# Output of a DFT surrogate

We ran ML-DFT (r2SCAN) on the (100) face of monoclinic Mg2O4Ti [Cm, No. 8] (from the bulk band edges) and found that its ionization potential is 6.5 eV. We ran ML-hybrid DFT (HSE06) on the (100) face of cubic BrCs [Pm-3m, No. 221] (from the bulk band edges) and found that its ionization potential is 6.6 eV. We ran ML-hybrid DFT (HSE06) on the (0001) face of trigonal Pd2Se3Tl [P-3m1, No. 164] (from the bulk band edges) and found that its ionization potential is 4.8 eV. When the (31-1) surface of CuCdGaTe3 [Cm] (from the bulk band edges) is calculated with ML-hybrid DFT (HSE06), the ionization potential is 5.1 eV. We ran ML-r²SCAN+U on the (0001) surface of NiZrF6 [R-3] (from the bulk band edges) and found that its ionization potential is 9.8 eV. We ran ML-hybrid DFT (HSE06) on the (100) face of monoclinic BaPtS3 [C2/m, No. 12] (from the bulk band edges) and found that its ionization potential is 5.4 eV. We ran ML-DFT (r2SCAN) on the (100) face of tetragonal La2MgO5Sr [P4/mbm, No. 127] (from the bulk band edges) and found that its ionization potential is 4.1 eV. We ran ML-DFT (r2SCAN) on the (010) surface of ScSbO4 [C2/c] (from the bulk band edges) and found that its ionization potential is 8.3 eV. When the (10-12) face of trigonal Al2CuN4Ta [P-3m1, No. 164] (from the bulk band edges) is calculated with ML-DFT (r2SCAN), the ionization potential is 4.7 eV. We ran ML-hybrid DFT (HSE06) on the (010) face of monoclinic O6TaV2 [Pc, No. 7] (from the bulk band edges) and found that its ionization potential is 6.7 eV. We ran ML-hybrid DFT (HSE06) on the (11-22) face of hexagonal LaNb3S6 [P6_322, No. 182] (from the bulk band edges) and found that its ionization potential is 4.5 eV. We ran ML-DFT (r2SCAN) on the (10-1) surface of Pd(TeO3)2 [P21/c] (from the bulk band edges) and found that its ionization potential is 7.3 eV.